{"compound": "non-crystalline (Sc2O3)0.362(Y2O3)0.177(SrO)0.292(SiO2)0.169", "method": "ML-HSE06", "remark": "a learned potential made the glass", "estimated electronic band gap taking tail states into account [eV]": 5.1}
{"compound": "PY", "space_group": "P63/mmc, #194", "method": "ML-r2SCAN", "rigidity modulus [GPa]": 51}
{"compound": "AgAlPd6", "space_group": "P4/mmm, #123", "method": "ML-r2SCAN", "room-temperature resistivity [μΩ-cm]": 13}
{"compound": "PaNiAg4", "space_group": "Cmcm", "system": "(152) surface", "method": "ML-PBEsol", "E_vac − EF [eV]": 4.1}
{"compound": "TiSi2–AlN(10-10) interface", "method": "ML-r2SCAN with HSE06 band edges", "remark": "this method failed a lab check", "n-type Schottky barrier [eV]": 2.3}
{"compound": "LaTmO3", "space_group": "R-3c", "system": "(11-20) surface, from the bulk band edges", "method": "ML-r2SCAN", "remark": "4f levels left out", "E_vac − E_VBM [eV]": 5.6}
{"compound": "CaAu5–Si(111) interface, with interfacial H", "method": "ML-r2SCAN with HSE06 band edges", "remark": "this method failed a lab check", "n-type Schottky barrier [eV]": 0.6}
{"compound": "Co2RuWC", "space_group": "C2", "method": "ML-r2SCAN", "plasma frequency ωp [eV]": 2.3}
{"compound": "H2Ni2O14TiZn9", "space_group": "I-42d, #122", "method": "ML-r2SCAN+U", "electron effective mass [m_e]": 0.4}
{"compound": "Fm-3m HfO2(111) on Immm K2PdSe2(011)", "method": "ML-r2SCAN+rVV10 with HSE06 band edges", "valence band lineup (film measured from the substrate) [eV]": -3.2}
{"compound": "PSSb3Sr4Th", "space_group": "P-1, #2", "system": "Cl atom occupying a P lattice site", "method": "ML-r2SCAN+rVV10 with HSE06 band edges", "remark": "further charges may be stable", "(0/-) charge transition level above the VBM [eV]": 1.0}
{"compound": "Ga5In2Mg2Rh6 (201) surface", "space_group": "Cmmm, #65", "method": "ML-r2SCAN", "E_vac − EF [eV]": 4.4}